{"compound": "C15H16O2S2", "space_group": "P-1", "system": "C on S's site", "method": "ML-r2SCAN with HSE06 band edges", "remark": "further charges may be stable", "(0/-) CTL above the VBM [eV]": 2.92}
{"compound": "YMg3AsP2 (10-10)", "space_group": "P6_3/mmc", "method": "ML-DFT (r2SCAN)", "γ_surf [J/m²]": 0.82}
{"compound": "ML PtS2 contacted by CuZn(110)", "method": "ML-r2SCAN+rVV10 with HSE06 band edges", "remark": "this method failed a lab check", "φ_Bn [eV]": 1.01}
{"compound": "a-(BaO)0.503(SiO2)0.354(Al2O3)0.143", "method": "ML-r2SCAN with HSE06's shift", "remark": "a learned potential made the glass; this method failed a lab check", "predicted band gap energy by the Tauc method [eV]": 5.61}
{"compound": "Rb2CaCdF6", "space_group": "Pmc21", "method": "ML-DFT (r2SCAN)", "effective hole mass [m₀]": 3.3}
{"compound": "Sc4Au5Sr", "space_group": "Pmmm", "method": "ML-DFT (r2SCAN)", "plasma frequency [eV]": 4.38}
{"compound": "Au4GeS3", "space_group": "I4/mmm", "method": "ML-DFT (r2SCAN)", "shear modulus of elasticity [GPa]": 15.1}
{"compound": "Sn15ZnTe16 (100)", "space_group": "Im-3m", "method": "ML-DFT (r2SCAN)", "γ_surf [J/m²]": 0.18}
{"compound": "CaTi8Ni32Pt7", "space_group": "P4/mmm", "method": "ML-DFT (r2SCAN)", "E_f [eV/atom]": -0.41}
{"compound": "CaMg2Ga2N4 (120)", "space_group": "P4/m", "method": "ML-DFT (r2SCAN)", "ionization potential [eV]": 3.49}
{"compound": "a-Hf0.76Si0.19B0.05O0.907N0.712", "method": "ML-r2SCAN+rVV10", "remark": "a learned potential made the glass", "modulus of elasticity [GPa]": 154}
{"compound": "amorphous Ge47Ga19S34", "method": "ML-r2SCAN with HSE06's shift", "remark": "a learned potential made the glass; this method failed a lab check", "predicted band gap energy by the Tauc method [eV]": 0.80}
{"compound": "Cu15P4", "space_group": "I-43d", "system": "(411) surface", "method": "an ML model of the study of adsorption in HSE06+D4 (starting from r2SCAN's structures)", "ΔE_ads of S (HSE06-D4) [eV]": -1.43}
{"compound": "MgCdS2", "space_group": "Pmc2_1", "system": "native Cd interstitial", "method": "ML-hybrid DFT (HSE06)", "remark": "further charges may be stable", "(+/0) CTL above the VBM [eV]": 2.60}
{"compound": "Mg2Co3P (0001)", "space_group": "R-3m", "method": "ML-DFT (r2SCAN)", "γ_surf [J/m²]": 1.63}
{"compound": "Rh(111) on Ti-ended Ti5Si3(10−11) (Mn5Si3 structure)", "method": "ML-r2SCAN+rVV10", "remark": "this method failed a lab check", "work of separation (WoS) [J/m²]": 5.20}
{"compound": "CoIrGa2", "space_group": "Fm-3m", "method": "ML-DFT (r2SCAN)", "E_f [eV/atom]": -0.33}
{"compound": "BaU2N6", "space_group": "Cmcm", "method": "ML-r2SCANh", "static k value": 27.5}
{"compound": "Ti5ZrC6 (131)", "space_group": "C2/m", "method": "ML-DFT (r2SCAN)", "γ_surf [J/m²]": 1.72}
{"compound": "Zr2Ta2O9", "space_group": "C222_1", "method": "ML-DFT (r2SCAN)", "ε_elec from r2SCAN": 4.99}
{"compound": "bilayer La3Si2O5(OH)4 (space group 185)", "method": "ML-r2SCAN+rVV10", "remark": "this method failed a lab check", "interlayer separation energy [J/m²]": 0.499}
{"compound": "In3VO4", "space_group": "P6_3", "method": "ML-hybrid DFT (HSE06)", "high-frequency dielectric constant": 6.87}
{"compound": "Hf12Zn6Ni6Ge5", "space_group": "P-3m1", "method": "ML-DFT (r2SCAN)", "E_f [eV/atom]": -0.53}
{"compound": "amorphous Al43Si38Zr10B9 oxynitride with 35% N", "method": "ML-r2SCAN+rVV10", "remark": "a learned potential made the glass", "formation energy per atom [eV/atom]": -2.38}